Task: estimate the ML-r2SCAN+rVV10 result for monoclinic Co8Sm2K5S13 [P21/m].
Answer: hole effective mass 5.0 mₑ

Task: estimate the ML-DFT (r2SCAN) result for monoclinic NbON [C2/m].
Answer: hole effective mass 2.27 mₑ

Task: estimate the ML-r2SCAN+U result for tetragonal MoS2O4 [P4/nmm].
Answer: hole effective mass 1.93 mₑ

Q: What does ML-DFT (r2SCAN) give for monoclinic IrK2Cs2O4 [C2/m]?
A: The hole effective mass is 26.6 mₑ.

Q: What does ML-DFT (r2SCAN) give for Rb2ZnSeO4 [Cmc21]?
A: The hole effective mass is 5.3 mₑ.

Q: What does ML-r2SCAN+rVV10 give for triclinic C26H22Br2As2O2 [P-1]?
A: The hole effective mass is 7.1 mₑ.

Q: What does ML-r2SCAN+rVV10 give for trigonal Sc2CBr2 [P-3m1]?
A: The hole effective mass is 1.10 mₑ.

Task: estimate the ML model of a calculation of effective masses (r2SCAN on HSE06's structure, without spin-orbit coupling) result for SrCaCeO4 [Cmcm].
Answer: avg. mh* 2.03 mₑ

Task: estimate the ML-r2SCAN+rVV10 result for monoclinic InK5S6 [C2/m].
Answer: hole effective mass 4.6 mₑ

Q: What does ML-r2SCAN+rVV10 give for cubic LiBrF6 [P-43m]?
A: The hole effective mass is 5.7 mₑ.

Q: What does ML-DFT (r2SCAN) give for Te4P6ON12 [I-43m]?
A: The hole effective mass is 2.15 mₑ.

Task: estimate the ML-DFT (r2SCAN) result for LaYIrO6 [P-31c].
Answer: hole effective mass 4.1 mₑ

Q: What does ML-DFT (r2SCAN) give for monoclinic SrSn6Ge3WO16 [P2/m]?
A: The hole effective mass is 2.78 mₑ.

Task: estimate the ML-r2SCAN+rVV10 result for C4H8N3S3As [P21].
Answer: hole effective mass 4.8 mₑ

Q: What does ML-r2SCAN+U give for hexagonal V3Mg5O12F [P63/m]?
A: The hole effective mass is 8.6 mₑ.

Q: What does ML-DFT (r2SCAN) give for KAg2AsO4 [I-42m]?
A: The hole effective mass is 1.22 mₑ.

Task: estimate the ML-DFT (r2SCAN) result for Na2N2O3·H2O [Pbcm].
Answer: hole effective mass 5.8 mₑ

Task: estimate the ML-DFT (r2SCAN) result for orthorhombic CrLaS3 [Pnma].
Answer: hole effective mass 0.79 mₑ

Q: What does ML-r2SCAN+rVV10 give for orthorhombic Ga4HCl6 [Pmn21]?
A: The hole effective mass is 3.6 mₑ.

Q: What does ML-r2SCAN+rVV10 give for orthorhombic GaLaCa2Te5 [Cmc21]?
A: The hole effective mass is 0.79 mₑ.

Q: What does ML-DFT (r2SCAN) give for monoclinic RuTlRb2F6 [C2/m]?
A: The hole effective mass is 28.0 mₑ.

Q: What does ML-r2SCAN+rVV10 give for orthorhombic Mo3H2NOF2 [P212121]?
A: The hole effective mass is 5.4 mₑ.

Q: What does ML-r2SCAN+rVV10 give for NaLiBaBr4 [Imma]?
A: The hole effective mass is 2.25 mₑ.

Task: estimate the ML-r2SCAN+rVV10 result for triclinic C3H9ClN6O [P-1].
Answer: hole effective mass 8.2 mₑ